Surrogate-model predictions

{"formula": "4H-SiC", "case": "Al occupying one Si site and one Al atom in place of a host Si atom side by side", "xc": "surrogate HSE06", "remark": "shallow levels aren't counted", "0/-1 thermodynamic level (from VBM) [eV]": 0.25}